Learned estimates of DFT results for known or invented materials

BiScSiO$_5$ (space group P2$_1$/c), (100) face, from the bulk band edges by ML-HSE06 => VBM depth below vacuum 7.1 eV
BiIn$_2$GaSe$_6$ (space group P2$_1$/m), (10$\bar{1}$) face, from the bulk band edges by ML-r2SCAN+rVV10 => VBM depth below vacuum 5.9 eV
Gd4Au2O9 (space group Pbcn), (311) surface, from the bulk band edges by ML-r2SCAN => VBM depth below vacuum 6.0 eV
Ba$_2$MgTeO$_6$ (space group Fm$\bar{3}$m), (100) face, from the bulk band edges by ML-r2SCAN => VBM depth below vacuum 4.2 eV
KBaVS$_4$ (space group Pnma), (101) face, from the bulk band edges by ML-HSE06 => VBM depth below vacuum 5.8 eV
CsLiRe$_2$O$_8$ (space group P$\bar{3}$m1), (10$\bar{1}$1) face, from the bulk band edges by ML-HSE06 => VBM depth below vacuum 8.7 eV
BiAsSe (space group P213), (110) surface, from the bulk band edges by ML-r2SCAN => VBM depth below vacuum 4.8 eV
SrCa(CO$_3$)$_2$ (space group P321), (11$\bar{2}$1) face, from the bulk band edges by ML-HSE06 => VBM depth below vacuum 7.2 eV
BaGa$_2$O$_4$ (barium gallate) (space group P2$_1$/c), (10$\bar{1}$) face, from the bulk band edges by ML-HSE06 => VBM depth below vacuum 7.4 eV
BaCoV$_2$O$_7$ (space group Pnma), (100) face, from the bulk band edges by ML-r2SCAN => VBM depth below vacuum 5.7 eV
Mg2Si2AsSb3 (space group C2), (001) surface, from the bulk band edges by ML-HSE06 => VBM depth below vacuum 4.7 eV
LiBrF$_4$ (space group C2/c), (010) face, from the bulk band edges by ML-HSE06 => VBM depth below vacuum 9.3 eV
Ba$_4$Cu$_2$Si$_2$O$_9$ (space group C222$_1$), (130) face, from the bulk band edges by ML-HSE06 => VBM depth below vacuum 4.3 eV
Na$_2$Li$_2$Mn$_2$P$_2$S (space group I4mm), (110) face, from the bulk band edges by ML-HSE06 => VBM depth below vacuum 3.6 eV
Mg$_3$ZnSe$_4$ (space group P$\bar{4}$3m), (210) face, from the bulk band edges by ML-HSE06 => VBM depth below vacuum 6.8 eV
Na$_4$ZrSiSn$_2$O$_{10}$ (space group P$\bar{1}$), (01$\bar{1}$) face, from the bulk band edges by ML-r2SCAN => VBM depth below vacuum 6.1 eV
HgPbP14 (space group Pnma), (301) surface, from the bulk band edges by ML-r2SCAN => VBM depth below vacuum 5.3 eV
ScTa$_3$O$_6$ (space group P6$_3$22), (11$\bar{2}$2) face, from the bulk band edges by ML-r2SCAN => VBM depth below vacuum 4.2 eV
Nd2Be2SiO7 (space group P-421m), (100) surface, from the bulk band edges by ML-r2SCAN (remark: 4f levels left out) => VBM depth below vacuum 5.8 eV
Be$_2$PN$_3$ (space group Cmc2$_1$), (100) face, from the bulk band edges by ML-r2SCAN => VBM depth below vacuum 6.6 eV
Na$_3$LiTc$_2$O$_6$ (space group C2/m), (101) face, from the bulk band edges by ML-HSE06 => VBM depth below vacuum 4.6 eV
MgHg$_2$Cd$_2$O$_5$ (space group I$\bar{4}$m2), (1110) face, from the bulk band edges by ML-r2SCAN+rVV10 => VBM depth below vacuum 5.7 eV
BiBO$_3$ (bismuth orthoborate) (space group Pna2$_1$), (120) face, from the bulk band edges by ML-r2SCAN+rVV10 => VBM depth below vacuum 6.3 eV
Sr$_3$Al$_2$As$_4$ (space group Pnnm), (011) face, from the bulk band edges by ML-r2SCAN => VBM depth below vacuum 3.4 eV
Sr$_3$Mg$_2$Cu$_2$P$_4$ (space group P$\bar{3}$m1), (0001) face, from the bulk band edges by ML-r2SCAN => VBM depth below vacuum 2.6 eV
RbK2InBi2 (space group Ibam), (110) surface, from the bulk band edges by ML-r2SCAN+rVV10 => VBM depth below vacuum 2.6 eV
Sr$_2$NiN$_2$ (space group I4/mmm), (110) face, from the bulk band edges by ML-HSE06 => VBM depth below vacuum 4.3 eV
GaLaO3 (space group R-3c), (10-14) surface, from the bulk band edges by ML-HSE06 => VBM depth below vacuum 7.4 eV
C$_{17}$H$_{16}$N$_2$ (space group P$\bar{1}$), (110) face, from the bulk band edges by ML-HSE06 => VBM depth below vacuum 5.6 eV
C$_2$H$_5$N$_3$S$_2$ (space group P2$_1$/c), (11$\bar{1}$) face, from the bulk band edges by ML-r2SCAN => VBM depth below vacuum 5.8 eV
Sr$_2$Ag$_2$NiO$_2$S$_2$ (space group I4/mmm), (001) face, from the bulk band edges by ML-r2SCAN => VBM depth below vacuum 5.3 eV
BaV2O4 (space group I41/a), (101) surface, from the bulk band edges by ML-r2SCAN+U => VBM depth below vacuum 2.3 eV